Surrogate-model predictions for known or invented materials (not first-principles results)

Formula; Space group; Case; Functional; Remark; Result
orthorhombic LaCs2Mg3Ir2Pt; Amm2; -; ML-r2SCAN; -; bulk modulus 35.4 GPa
C5H10ErNO8; P21; -; ML-r²SCAN+rVV10; -; hole mass 8.7 m_e
Si(001)–HfNi2Si2 interface, with As segregation; -; -; ML-r2SCAN; -; interface energy 1.23 J/m²
junction between β-Ga0.75Al1.25O3 and β-Ga1.5Al0.5O3, coherently strained to (010)-oriented β-Al0.25Ga1.75O3; -; -; an ML model of a dielectric-dependent hybrid + SOC; this method failed a lab check; hole barrier from the first layer into the second -0.14 eV
a-ScPOx (Sc:P = 59:41); -; -; ML-r²SCAN+rVV10; a learned potential made the glass; formation energy -3.24 eV/atom
trigonal K2Cu2TiTe4; P321; -; ML-r²SCAN+rVV10; -; mean lattice thermal conductivity with one isotope of each element at 300 K by the Boltzmann equation in r2SCAN 0.74 W/(m K)
tetragonal MnF2; P42/mnm; neutral point defect V_Mn, Mn-rich growth conditions; ML-r²SCAN+U; -; formation energy 5.63 eV
trigonal Co2AlSi2(01-11) deposited on cubic GaAs(100); -; -; ML-r²SCAN+rVV10; this method failed a lab check; work of separation 1.82 J/m²
orthorhombic BaZr8Al6Zn8; Immm; -; ML-r2SCAN; -; shear modulus 58 GPa
SrFeAsO; Cmc21; -; ML-r²SCAN+U; -; predicted band gap 0.78 eV
amorphous Si69Na18Ti13 oxide; -; -; ML-r2SCAN; a learned potential made the glass; static dielectric constant 5.74
Sr5Al5Si; P-6m2; (20-21) surface; ML-RPBE; -; adsorption energy of H by RPBE -0.48 eV
trigonal Mg6Ti3O5N4; P-3m1; -; ML-r2SCAN; -; shear modulus 156 GPa
orthorhombic AgPaO3; Pnma; -; ML-r²SCAN0; without LO-TO splitting; highest zone-center phonon frequency 760 cm⁻¹
orthorhombic La2Mg2Ge7Au5; Fmm2; -; ML-r2SCAN; -; plasma frequency 3.21 eV
GaSiSe; Cmce; -; ML-r²SCAN+D4; -; formation energy -0.40 eV per atom
monoclinic KMgCoCl5; C2/c; -; ML-r²SCAN+U+rVV10; -; hole mass 7.6 m_e
amorphous HfO2 covered by crystalline CuAlC2, with 7 interfacial O atoms per nm²; -; -; ML-r2SCAN; a learned potential made the glass; unrelaxed work of separation 3.22 J/m²
rhombohedral Cs4CdCl6; R-3c; -; ML-r²SCAN+rVV10; -; bulk modulus 18.4 GPa
SrMg(CO3)2; R-3; La on Sr's site; ML-r²SCAN with HSE06 band edges; further charges may be stable; transition level above valence band (+1/0) 5.39 eV
orthorhombic Ta2Pt3Se8; Pbam; point defect W_Ta; ML-HSE06; further charges may be stable; transition level above valence band (+1/0) 0.98 eV
MgUS3; Pnma; -; ML-r²SCAN+rVV10; -; predicted band gap 0.32 eV
a-Sr-Al-O-N (cation ratio Sr:Al = 90:10, N/(N+O) = 0.18); -; -; ML-r²SCAN with HSE06's shift; "a learned potential made the glass; this method failed a lab check"; predicted Tauc gap 2.67 eV
triclinic Ca2Zn2As3; P-1; point defect V_As; ML-HSE06; further charges may be stable; transition level above valence band (0/-1) 0.56 eV